Properties predicted by machine learning for real and hypothetical materials (not simulated directly)

crystal  space group  system  method  remark  result
Si₂₂.₇B₆.₅Hf₅.₂O₆₅.₆ glass  -  -  ML-r2SCAN with HSE06's shift  a learned potential made the glass; this method failed a lab check  predicted Tauc gap 6.56 eV
amorphous Co40Nb39Ti21 oxide  -  -  ML-r2SCAN+rVV10  a learned potential made the glass  density 4.68 g/cm³
Ba3Ni2Cu3  P-62m  -  ML-DFT (r2SCAN)  -  energy of formation 0.08 eV per atom
stack with a mixed oxide of scandium (75%) and radium (25%) between amorphous SiO₂ and amorphous HfO₂  -  -  ML-DFT (r2SCAN)  a learned potential made the glass; this method failed a lab check; the HfO2 is largely crystalline  threshold shift -0.479 V
Ba₂OsH₆  Fm3̄m, No. 225  -  ML-DFT (r2SCAN)  -  electronic permittivity by r2SCAN 4.27
V₃W₃B₄  Amm2, No. 38  neutral vanadium vacancy, in the vanadium-rich limit  ML-DFT (r2SCAN)  -  defect formation energy 3.24 eV
Ba₄Sr₆Zr₆Mn₉O₄₀  C2/m, No. 12  -  ML-hybrid DFT (HSE06)  -  predicted band gap 2.50 eV
CaPuF₅ (111̄) surface  C2/c, No. 15  from the bulk band edges  ML-r2SCAN+U  -  ionization potential 5.09 eV
gallium-germanium-sulfur glass (28 at.% Ga, 41 at.% Ge and 31 at.% S)  -  -  ML-r2SCAN+rVV10  a learned potential made the glass  density 4.39 g/cm³
Fe₆Co₂N  I4/mmm, No. 139  -  ML-DFT (r2SCAN)  -  resistivity at 300 K 29.3 μΩ cm
BaVReO₇  P2₁, No. 4  -  ML-DFT (r2SCAN)  -  predicted band gap 3.43 eV
Sc₃Ru₂₀B₆  Fm3̄m, No. 225  neutral Sc vacancy, in the scandium-rich limit  ML-DFT (r2SCAN)  -  defect formation energy 4.17 eV
Hf5Sn3 on GaN(10-10)  -  -  ML-r2SCAN with HSE06 band edges  this method failed a lab check  electron barrier 0.62 eV
iridium(111)/ML zirconium nitride chloride  -  -  ML-r2SCAN+rVV10 with HSE06 band edges  this method failed a lab check  electron barrier 0.53 eV
Ti₂Ru₂Cu₂GaAl  P4̄m2, No. 115  -  ML-DFT (r2SCAN)  -  predicted band gap 0.00 eV
La₂Y₂Al₉Co₆Ni₉ (130) surface  Cmcm, No. 63  -  ML-DFT (r2SCAN)  -  work function 3.78 eV